Machine-learning estimates, not calculations

Q: What does surrogate r²SCAN+rVV10 give for I4/mcm Co2B(101) on P42/mnm MoO2(100)?
A: The work of separation is 1.82 J/m².

Q: What does surrogate r²SCAN+rVV10 give for a face-centered cubic Pt(111)/trigonal MgBr₂(0001) stack (remark: this method failed a lab check: work of separation)?
A: The work of separation is 0.44 J/m².

Q: What does surrogate r²SCAN+rVV10 give for R-3m PdCoO2(01-15) on Fm-3m Al(100)?
A: The work of separation is 3.83 J/m².

Q: What does surrogate r²SCAN+rVV10 give for an α-GaF₃(01-12)/rhombohedral NaLuS₂(10-14) stack?
A: The work of separation is 0.56 J/m².

Task: estimate the surrogate r²SCAN+rVV10 result for a monoclinic MgGeO₃(11-1)/α-CaF₂(111) stack.
Answer: work of separation 0.92 J/m²

Task: estimate the surrogate r²SCAN+rVV10 result for a tetragonal TiAlN₂(110) [rock salt (100)]/orthorhombic GeF₂(011) stack (remark: this method failed a lab check: work of separation).
Answer: work of separation 1.23 J/m²

Q: What does surrogate r²SCAN+rVV10 give for a cubic Fe(110)/rhombohedral NaYS₂(10-14) stack (remark: this method failed a lab check: work of separation)?
A: The work of separation is 1.39 J/m².

Task: estimate the surrogate r²SCAN+rVV10 result for Sr(111)/TaN(10−11) (ε-TaN type) (remark: this method has passed no lab check, and failed one on pairs that react).
Answer: work of separation 1.98 J/m²

Q: What does surrogate r²SCAN+rVV10 give for a hexagonal Ru(0001)/tetragonal Sr₄P₂O(001) stack (remark: this method failed a lab check: work of separation)?
A: The work of separation is 1.64 J/m².

Q: What does surrogate r²SCAN+rVV10 give for a face-centered cubic Au(110)/rhombohedral NaScO₂(10-14) stack (remark: this method failed a lab check: work of separation)?
A: The work of separation is 0.78 J/m².

Task: estimate the surrogate r²SCAN+rVV10 result for a fcc Cu(110)/D03-ordered Fe₃Al(100) stack.
Answer: work of separation 3.39 J/m²

Task: estimate the surrogate r²SCAN+rVV10 result for a B2 ThTe(110)/cubic Pd₃Sn(111) stack.
Answer: work of separation 2.35 J/m²

Task: estimate the surrogate r²SCAN+rVV10 result for P63/mmc Hf(10-10) on I4/m Ta4N5(001).
Answer: work of separation 3.92 J/m²

Q: What does surrogate r²SCAN+rVV10 give for a monoclinic CuAl(11-2)/orthorhombic MoGe₂(001) stack?
A: The work of separation is 3.28 J/m².

Task: estimate the surrogate r²SCAN+rVV10 result for I41/amd ThCl4(100) on P-3m1 Ag2BaS2(0001).
Answer: work of separation 0.2 J/m²

Q: What does surrogate r²SCAN+rVV10 give for Mg(0001)/TiO₂(001) (brookite type) (remark: this method failed a lab check: a work of adhesion's change between two substrates)?
A: The work of separation is 1.39 J/m².